These calculated values have been blurred a little, so none is exact

approximate r2SCAN meta-GGA run on hexagonal BN, Pd_{i} diffusion, q=0 finished: (0 0 1) in-plane migration barrier = 0.53 eV
approximate HSE06 hybrid DFT run on monoclinic ZrO2 in P21/c, Ga on Zr's site next to Sr on Zr's site (remark: the host may rearrange around Ga_Zr–Sr_Zr(0); the host may rearrange around Sr_Zr(0)) finished: Eb for (Ga_{Zr}–Sr_{Zr})[0] from Ga_{Zr}[0] + Sr_{Zr}[0] (isolated defects minus complex) = 0.9 eV
approximate HSE06 hybrid DFT run on beta-N4Si3, Ti–Mg complex (Ti_{Si}–Mg_{Si}) finished: Eb for neutral pair from neutral constituents (isolated defects minus complex) = 0.7 eV
approximate HSE06 hybrid DFT run on cubic O3Y2, N–Hf complex (N_{O}–Hf_{Y}) finished: Eb for (Hf_{Y}–N_{O})[0] from Hf_{Y}[+] + N_{O}[-] (isolated defects minus complex) = 0.76 eV
approximate HSE06 hybrid DFT run on SeZn, vacancy–Cl complex (V_{Zn}–Cl_{Se}) finished: Eb for Fermi level in the middle of the gap (isolated defects minus complex) = 1.44 eV
approximate HSE06 hybrid DFT run on Cu2O in Pn-3m, N on O's site next to a vacancy of O finished: Eb for Fermi level at the valence band maximum (isolated defects minus complex) = -0.13 eV
approximate HSE06 hybrid DFT run on CdTe, vacancy–Ga complex (V_{Cd}–Ga_{Cd}) finished: Eb for (Ga_{Cd}–V_{Cd})[+] from Ga_{Cd}[+] + V_{Cd}[0] (isolated defects minus complex) = -0.16 eV
approximate HSE06 hybrid DFT run on α-Al2O3 in R-3c, Cl–C complex (Cl_{O}–C_{Al}) (remark: C_Al–Cl_O(-2) can rearrange into a lower defect; C_Al–Cl_O(-2) has rearranged away from the named sites; C_Al–Cl_O(-3) has rearranged away from the named sites; C_Al–Cl_O can rearrange into a lower defect) finished: (2-/3-) level relative to the valence band maximum = 6.83 eV
approximate HSE06 hybrid DFT run on 4H-CSi in P63mc, vacancy–P complex (V_{C}–P_{Si}) finished: Eb for (P_{Si}–V_{C})[0] from P_{Si}[+] + V_{C}[-] (isolated defects minus complex) = 1.73 eV
approximate HSE06 hybrid DFT run on HfO2 in Pca21, C on O's site next to Sr on Hf's site finished: (+/0) level relative to the valence band maximum = 3.01 eV
approximate HSE06 hybrid DFT run on beta-Ga2O3 in C2/m, vacancy–Zn complex (V_{Ga}–Zn_{Ga}) (remark: Zn_Ga–v_Ga(+1) can rearrange into a lower defect; the host may rearrange around Zn_Ga–v_Ga(+1); Zn_Ga–v_Ga can rearrange into a lower defect) finished: donor ionization energy (+/0) = 1.91 eV
approximate r2SCAN meta-GGA run on TeZn, vacancy-mediated Ca diffusion on the Zn sublattice, q=-2 finished: energy barrier for three-dimensional migration = 1.87 eV
approximate HSE06 hybrid DFT run on fluorite CaF2, vacancy–Na complex (V_{F}–Na_{Ca}) finished: Eb for neutral pair from neutral constituents (isolated defects minus complex) = 6.68 eV
approximate HSE06 hybrid DFT run on In2O3 in Ia-3, Be migration by the vacancy mechanism, bixbyite, on In's site, paired with a vacancy of In, charge -4 (remark: The guest and the vacancy have formal charges of one sign, so they may repel, and be kept together only by the definition) finished: energy barrier for three-dimensional migration = 1.96 eV
approximate HSE06 hybrid DFT run on C in Fd-3m, N on C's site next to Sn on C's site finished: Eb for (N_{C}–Sn_{C})[-] from N_{C}[-] + Sn_{C}[0] (isolated defects minus complex) = 2.14 eV
approximate HSE06 hybrid DFT run on MgO, Sc–Li complex (Sc_{Mg}–Li_{Mg}) finished: Eb for Fermi level at the conduction band minimum (isolated defects minus complex) = 0.45 eV
approximate HSE06 hybrid DFT run on HfO4Zr in Pc, Ta–C complex (Ta_{Hf}–C_{O}), an ordered alloy finished: (3+/-) level relative to the valence band maximum = 3.05 eV
approximate HSE06 hybrid DFT run on HfSiO4 in I41/amd, F on O's site next to a vacancy of Si (remark: the host may rearrange around F_O–v_Si(0); F_O–v_Si can rearrange into a lower defect) finished: (0/3-) level's depth below the conduction band minimum = 4.42 eV
approximate HSE06 hybrid DFT run on GaN, Zn–F complex (Zn_{Ga}–F_{N}) finished: Eb for (F_{N}–Zn_{Ga})[-] from F_{N}[0] + Zn_{Ga}[-] (isolated defects minus complex) = 0.79 eV
approximate HSE06 hybrid DFT run on molybdenite (MoS2) in P63/mmc, H–vacancy complex (H_{i}–V_{S}) finished: Eb for (V_{S}–H_{i})[0] from V_{S}[-] + H_{i}[+] (isolated defects minus complex) = 1.75 eV
approximate HSE06 hybrid DFT run on wurtzite AlN in P63mc, Ca on Al's site next to Y on Al's site finished: Eb for Fermi level in the middle of the gap (isolated defects minus complex) = 0.05 eV
approximate r2SCAN meta-GGA run on GaP, Au_{i} diffusion, q=-1 finished: energy barrier for three-dimensional migration = 1.25 eV
approximate HSE06 hybrid DFT run on alpha-OSn in P4/nmm, vacancy–Ga complex (V_{O}–Ga_{Sn}) finished: Eb for (Ga_{Sn}–V_{O})[+] from Ga_{Sn}[-] + V_{O}[2+] (isolated defects minus complex) = 0.79 eV